Calculated results with some random noise added

formula	space group	system	theory	remark	result
monoclinic HfO2	P21/c	Ti on Hf's site next to interstitial O	approximate DFT-HSE06	-	binding energy (positive if they attract) (Ti_Hf(-2) + O_i(-2) → Ti_Hf–O_i(-4)) -0.37 eV
HZO	Pc	defect pair of La incorporated on the Zr sublattice and Al incorporated on the Zr sublattice, atomically ordered alloy	approximate DFT-HSE06	the host may rearrange around Al_Zr–La_Zr(0)	binding energy (positive if they attract) (Al_Zr(0) + La_Zr(0) → Al_Zr–La_Zr(0)) 1.44 eV
α-quartz SiO2	P3221	Al on Si's site next to B on Si's site	approximate DFT-HSE06	the host may rearrange around Al_Si–B_Si(0)	binding energy (positive if they attract) (between neutral defects) 1.27 eV
wurtzite GaN	P63mc	Li on Ga's site next to O on N's site	approximate DFT-HSE06	-	binding energy (positive if they attract) (Fermi level at mid-gap) 1.69 eV
monoclinic zirconia	P2_1/c	defect pair of H in an interstitial position and F in an interstitial position	approximate DFT-HSE06	F_i–H_i can rearrange into a lower defect; F_i can rearrange into a lower defect	binding energy (positive if they attract) (Fermi level at mid-gap) 0.86 eV
diamond cubic Si	Fd-3m	N on Si's site next to S on Si's site	approximate DFT-HSE06	-	binding energy (positive if they attract) (Fermi level at mid-gap) 2.66 eV
zinc-blende GaAs	F-43m	Mg on Ga's site next to Si on Ga's site	approximate DFT-HSE06	-	binding energy (positive if they attract) (Mg_Ga(-1) + Si_Ga(+1) → Mg_Ga–Si_Ga(0)) 0.44 eV
wurtzite zinc oxide	P6_3mc	defect pair of N incorporated on the O sublattice and Ag incorporated on the Zn sublattice	approximate DFT-HSE06	-	binding energy (positive if they attract) (Ag_Zn(0) + N_O(0) → Ag_Zn–N_O(0)) 0.9 eV
α-alumina	R-3c	defect pair of Zr incorporated on the Al sublattice and Hf incorporated on the Al sublattice	approximate DFT-HSE06	-	binding energy (positive if they attract) (Hf_Al(+1) + Zr_Al(0) → Hf_Al–Zr_Al(+1)) 0.99 eV
InGaZnO4	P2/m	Al on Ga's site next to interstitial F, an ordered alloy	approximate DFT-HSE06	Al_Ga–F_i can rearrange into a lower defect; F_i can rearrange into a lower defect	binding energy (positive if they attract) (between neutral defects) 0.47 eV
4H-SiC	P63mc	P on Si's site next to interstitial H	approximate DFT-HSE06	-	binding energy (positive if they attract) (P_Si(+1) + H_i(+1) → P_Si–H_i(+2)) -0.57 eV
2H-molybdenum disulfide	-	defect pair of Cl incorporated on the S sublattice and C incorporated on the S sublattice	approximate DFT-HSE06	-	binding energy (positive if they attract) (C_S(-1) + Cl_S(+1) → C_S–Cl_S(0)) 1.08 eV
diamond-cubic germanium	-	defect pair of F in an interstitial position and a Sn substitutional	approximate DFT-HSE06	-	binding energy (positive if they attract) (Sn_Ge(0) + F_i(-1) → Sn_Ge–F_i(-1)) 0.01 eV
beta-gallium oxide	C2/m	defect pair of S incorporated on the O sublattice and In incorporated on the Ga sublattice	approximate DFT-HSE06	-	binding energy (positive if they attract) (In_Ga(0) + S_O(+2) → In_Ga–S_O(+2)) -0.55 eV
h-boron nitride	P6_3/mmc	defect pair of Si incorporated on the B sublattice and Mg incorporated on the B sublattice	approximate DFT-HSE06	-	binding energy (positive if they attract) (Mg_B(0) + Si_B(+1) → Mg_B–Si_B(+1)) 1.16 eV
diamond (carbon)	-	defect pair of a S substitutional and an Al substitutional	approximate DFT-HSE06	-	binding energy (positive if they attract) (Al_C(-1) + S_C(+1) → Al_C–S_C(0)) 1.44 eV